1. RhPb2 on top of SiGe(110): ML-r²SCAN interfacial energy per unit area (γ_int) 0.28 J m⁻²
2. NaLiNpF6 [P3m1]: ML-r²SCAN high-frequency dielectric constant ε∞ 2.38
3. Sr12Sn3Ge2N14 [No. 1]: ML-r²SCAN compression modulus 75 GPa
4. MnTe6F15 [No. 229]: ML-r²SCAN+rVV10 ωp 1.81 eV
5. indium monoselenide (0001) (P6_3/mmc) on a calcium hydride (001) substrate: ML-r²SCAN+rVV10 with HSE06 band edges valence-band offset (InSe minus CaH2) -0.41 eV
6. Zr2AlCu4Ni [No. 99]: ML-PBEsol electron-phonon resistivity at 300 K 32.7 uOhm cm
7. Ba5Ga5Sb [No. 187], (11-21) facet: ML-PBEsol E_vac − EF 2.48 eV
8. potassium(110)–yttrium fluoride (111) interface: ML-r²SCAN+rVV10 with HSE06 band edges n-type SBH 2.27 eV
9. Sr3TlGe2F12 [No. 1], (001) facet, from the bulk band edges: ML-r²SCAN E_vac − E_VBM 6.24 eV
10. BaSr2HfS5 [No. 140]: ML-r²SCAN+rVV10 me* 0.71 m₀
11. Ag2CdGeS4 [I-42m], (101) surface, from the bulk band edges: ML-r²SCAN E_vac − E_VBM 5.69 eV
12. Li8Nb9N18 [No. 12], (33-2) facet: ML-r²SCAN E_vac − EF 4.68 eV
13. MgZrTaVO8 [Pm]: ML-r²SCAN+U E_f -3.05 eV atom⁻¹
14. Ta2NbMo5 [No. 139]: ML-r²SCAN compression modulus 247 GPa
15. Mg2Al2Zn6InNi [No. 166]: ML-r²SCAN ωp 5.67 eV
16. titanium nitride (001)–calcium oxide (001) interface: ML-r²SCAN+rVV10 (remark: this method failed a lab check) interface separation energy 0.63 J m⁻²
17. a-Al52Si26H22 (mass density 2.341 g cm⁻³): ML-r²SCAN+rVV10 (remark: a learned potential made the glass) energy of formation from the elements 0.11 eV atom⁻¹
18. zinc germanium arsenide (110) on Zr5Ge3(10-10): ML-r²SCAN+rVV10 (remark: this method failed a lab check) work of separation per unit area 2.74 J m⁻²
19. amorphous Sn14Ag4Te72Se10: ML-r²SCAN with HSE06's shift (remark: a learned potential made the glass; this method failed a lab check) predicted Tauc band gap 0.34 eV
20. Ca2TiO4 [No. 139], point defect Ca_i: ML-r²SCAN with HSE06 band edges (remark: further charges may be stable) transition level ε(+/0) measured from the VBM 3.57 eV
21. LaPd4Te2 [No. 136]: ML-r²SCAN ωp 2.85 eV
22. Hf6CuZn5 [Pmm2]: ML-r²SCAN ωp 2.93 eV
23. Hf3GeO8 [P-1]: ML-HSE06 predicted energy band gap 5.71 eV
24. PtSn4 on top of zinc oxide (0001): ML-r²SCAN with HSE06 band edges (remark: this method failed a lab check) n-type SBH -0.13 eV
25. SiRh6Cu [Fm-3m]: ML-r²SCAN E_f -0.18 eV atom⁻¹
26. BaAg5(11-21) on Cd2GeAs4(100): ML-r²SCAN+rVV10 (remark: this method failed a lab check) work of separation per unit area 1.27 J m⁻²
27. bismuth trifluoride [No. 162], point defect Se_F: ML-r²SCAN+rVV10 with HSE06 band edges (remark: further charges may be stable) transition level ε(0/-) measured from the VBM 2.81 eV
28. magnesium silicon phosphide [No. 122], point defect O_P: ML-HSE06 (remark: further charges may be stable) transition level ε(0/-) measured from the VBM 1.60 eV
29. Sr6ZnN [No. 12]: ML-r²SCAN electron-phonon resistivity at 300 K 45.0 uOhm cm
30. K6Mg7C9O28 [No. 146]: ML-r²SCAN static dielectric constant 6.8
31. K2Li2OBr2 [No. 148]: ML-evGW0 predicted energy band gap 6.00 eV
32. aluminum(110) on rubidium telluride (110): ML-r²SCAN+rVV10 (remark: this method failed a lab check) work of separation per unit area 0.53 J m⁻²